Learned estimates of DFT results (not simulated directly):

Calculations on the (2 1 1) face of beryllium zinc phosphide (BeZn2P2) (space group I-42d) (from the bulk band edges) with ML-HSE06 yield an ionisation energy of 5.06 eV. Calculations on dysprosium molybdenum oxide (Dy2Mo3O12) (space group P4_2/mmc) with ML-r²SCAN and HSE06 yield an ion-clamped dielectric constant of 3.16. With ML-HSE06 + SOC, we obtain for the In0.9375Ga0.0625As0.25P0.75/In0.125Al0.875Sb heterojunction, coherently strained to (001)-oriented InAs (remark: this method failed a lab check) a conduction band step from In0.9375Ga0.0625As0.25P0.75 to In0.125Al0.875Sb of 1.03 eV. Calculations on glassy Si27.8Y14.3O19.1N38.7 with ML-r²SCAN+rVV10 (remark: a learned potential made the glass) yield a density (d) of 3.84 g/cc. With ML-r2SCAN, we obtain for KY2LiO4 (space group P-3m1) (temperature: 300) an average LTC at 300 K excluding isotope scattering, from r2SCAN Boltzmann transport calculations of 5.8 W/mK. Calculations on the interface between Ba3Zr and a-Al2O3 with ML-r2SCAN (remark: a learned potential made the glass; this method failed a lab check) yield an effective work function of the metal on the dielectric of 3.27 eV. Calculations on calcium silver oxide (Ca4AgO5) (space group Pc) with ML-r2SCAN yield a B0 of 108 GPa. With an ML model of a dielectric-dependent hybrid + SOC, we obtain for the β-Ga2O3/β-Al1.5Ga0.5O3 heterojunction, coherently strained to (010)-oriented β-Al0.75In0.25GaO3 (remark: this method failed a lab check) a valence band step from β-Al1.5Ga0.5O3 to β-Ga2O3 of 0.14 eV.